ML-HSE06 hybrid DFT gives La3Rh7Ni2 (space group R-3m) an estimated band gap of 0.0 eV.
ML-HSE06 hybrid DFT predicts that GdLi2Na2O8SbSi3 (space group No. 8) has an estimated band gap of 2.7 eV.
ML-HSE06 hybrid DFT predicts that RuSi53 (space group F-43m) has an estimated band gap of 0.9 eV.
ML-GW (G0W0@r2SCAN) predicts that Al3Au4Cu2Ga3O12 (space group No. 12) has an estimated band gap of 1.7 eV.
ML-G0W0 with spin-orbit coupling gives HSbS3 (space group Pnma) an estimated band gap of 2.1 eV.
ML-HSE06 hybrid DFT predicts that As5O9Rb3 (space group No. 157) has an estimated band gap of 4.5 eV.
ML-HSE06 hybrid DFT predicts that Cu3F8Ga (space group No. 4) has an estimated band gap of 0.3 eV.
ML-HSE06 hybrid DFT gives AmPRbS4 (space group No. 11) an estimated band gap of 1.4 eV.
ML-HSE06 hybrid DFT gives BBaFO4Si (space group No. 14) an estimated band gap of 7.6 eV.
ML-HSE06 hybrid DFT predicts that AsHf2SiTe2 (space group No. 115) has an estimated band gap of 0.0 eV.
ML-HSE06+D3 gives Cd3FHOS3Zn (space group No. 26) an estimated band gap of 2.1 eV.
ML-HSE06 hybrid DFT gives Ca3P6O6N8 (space group P-3) an estimated band gap of 6.0 eV.